# Output of a DFT surrogate for real and hypothetical materials (not simulated directly)

We ran ML-DFT-r2SCAN on the (-1 1 3) Zn3K2O4 surface [C2/c, no. 15] and found that its IP is 3.81 eV.

When TiCuS3 [C2/m, no. 12] is calculated with ML-r²SCAN+U (remark: without LO-TO splitting), the highest phonon wavenumber at q = 0 (without LO–TO splitting) is 395 1/cm.

We ran ML-DFT-r2SCAN on GaVAl2 [Fm-3m, no. 225] and found that its bulk modulus B is 113 GPa.

We ran ML-DFT-r2SCAN on Al2MgGeN4 [I-42m, no. 121] (temperature: 300) and found that its isotopically pure average lattice thermal conductivity at room temperature (r2SCAN, BTE) is 107 W/m·K.

We ran ML-r²SCAN+rVV10 with HSE06 band edges on a substitutional vanadium impurity at the cadmium site in ordered CdGeAs1.5P0.5 [C2, no. 5] (remark: further charges may be stable) and found that its donor level (+/0) above Ev is 0.47 eV.

We ran ML-DFT-r2SCAN on amorphous Mg53As32Si15 oxide (remark: a learned potential made the glass) and found that its predicted Eg (with band tails) is 3.68 eV.

When Ba7Tb14Zn2Ga2O33 [P-42m] is calculated with ML-evGW0 (remark: 4f levels left out), the predicted bandgap energy is 5.64 eV.

When AlBO3 (aluminium orthoborate) [R-3c, no. 167] (temperature: 300) is calculated with ML-DFT-r2SCAN, the isotopically pure average lattice thermal conductivity at room temperature (r2SCAN, BTE) is 44 W/m·K.

When a dilute Ti dopant in Pt (platinum) is calculated with ML-DFT-r2SCAN, the impurity solution energy relative to its pure element is -4.15 eV.

When V3Pd on an AlGaN2(10-10) substrate is calculated with ML-DFT-r2SCAN, the interface energy per unit area is 1.34 J m⁻².

When Tl(0001) in contact with ilmenite-type ZnTiO3(10−14) is calculated with ML-r²SCAN+rVV10 (remark: this method failed a lab check), the ideal work of separation (W_sep) is 0.52 J m⁻².

We ran ML-DFT-HSE06 on FeLiF4 [P21/c, no. 14] and found that its predicted bandgap energy is 5.03 eV.

We ran ML-r²SCAN+rVV10 on La2SiO5(010) (P21/c) with a Cr2AlC(0001) (P63/mmc) overlayer (remark: this method failed a lab check) and found that its separation work is 1.35 J m⁻².

When ordered CaIr2Ge1.5Si0.5 [P-4m2, no. 115] is calculated with ML-DFT-r2SCAN, the bulk modulus B is 153 GPa.

When the (0 1 2) Ag3Re4NaO16 surface [Pmc21, no. 26] is calculated with ML-DFT-r2SCAN, the surface energy γ is 0.25 J m⁻².

We ran ML-r²SCAN+rVV10 on VBaKS4 [P21/m, no. 11] and found that its hole eff. mass is 1.32 mₑ.

We ran ML-r²SCAN+D4 on Po2AsPSe [Cm, no. 8] and found that its predicted bandgap energy is 0.14 eV.

We ran ML-DFT-r2SCAN on C49-TiSi2 on a Ga2AsSb(110) substrate and found that its interface energy per unit area is 1.01 J m⁻².

We ran ML-DFT-r2SCAN on TiMn6O8 [Fm-3m, no. 225] and found that its ΔEf is -2.18 eV atom⁻¹.

We ran ML-r²SCAN+rVV10 on bilayer HgSeO3(H2O) (remark: this method failed a lab check) and found that its interfacial work of separation is 0.324 J m⁻².

When the (11-23) surface of In2Ag3Pb5I15 [R-3] is calculated with ML-r²SCAN+rVV10, the surface energy γ is 0.22 J m⁻².

When V2C(010) (Pbcn) with a Ga(111) (Cmce) overlayer is calculated with ML-r²SCAN+rVV10 (remark: this method failed a lab check), the separation work is 3.53 J m⁻².

We ran ML-r²SCAN+rVV10 on Th3C4As [I222] and found that its ΔEf is -0.60 eV atom⁻¹.

When the (1-22) surface of KCu2AsS3 [P-1] is calculated with ML-DFT-r2SCAN, the IP is 4.37 eV.